Read every value below as a machine-learned estimate of what the stated method would give, not as a calculation or measurement. Some random noise has been added.

The ML-HSE06 functional places the binding energy (energy released when two neutral defects form a neutral pair) for the 1NN complex of a single Ni interstitial with Au substituting for Ge in SiGe, ordered as zinc blende (the real alloy is random) at about 1.1 eV.
As for an extra Ru atom between lattice sites added to a complex of one vacancy and four Se on adjoining lattice sites in Si, the neutral-interstitial binding energy with ML-HSE06 comes out at 0.5 eV.
Entry for the vacancy-centred ZnN2V cluster in Ge: ML-HSE06 cluster binding energy (isolated neutral vacancy and dopants minus the neutral cluster) = 4.24 eV.
For the Hf_Ge substitutional defect and an interstitial Zr atom in adjacent positions in the SiGe lattice, ML-HSE06 gives the association energy (energy released on pairing, with all species neutral) as 1.3 eV.
With the ML-HSE06 functional, the neutral-interstitial binding energy for the defect in Si made by adding the H interstitial to a vacancy whose nearest neighbours include two Te works out to about 2.5 eV.
Estimated defect-pair binding energy (all species neutral, positive for attraction) for Pd at a site normally held by Ge in the first coordination shell of an extra Hf atom between lattice sites in SiGe, ordered as zinc blende (the real alloy is random) (ML-HSE06): 2.1 eV.
At the ML-HSE06 level, the pair binding strength (energy by which the neutral pair lies below its separate neutral constituents) for substitutional N as a nearest neighbour of Ag occupying one Ge site in Ge is about 1.6 eV.
In this work, the attachment energy (one extra neutral interstitial joining a neutral cluster, positive if bound) for the complex formed when the Ru interstitial joins a complex of one vacancy and three As on adjoining lattice sites in Si (Fd-3m) at the ML-HSE06 level is 2.2 eV.
The overall cluster binding energy (all species neutral, positive when more stable than the fully separated parts) obtained with ML-HSE06 for a monovacancy with three Al and one B substituted in its first shell in Ge (Fd-3m) is about 1.7 eV.
At the ML-HSE06 level, the binding energy for one Pt atom in place of a host Ge atom paired with a single Ru interstitial at nearest-neighbour distance in germanium (remark: all defects neutral) is 1.25 eV.
The ML-HSE06 functional places the interstitial binding energy (relative to the existing neutral cluster and a distant neutral interstitial, positive if bound) for an extra Ru atom between lattice sites held at a single As2V defect in germanium at 3.18 eV.
Q: What is the ML-HSE06 stepwise interstitial binding energy for interstitial Mn attached to a single Ga2V defect in silicon (remark: all defects neutral)? A: about 2.5 eV.
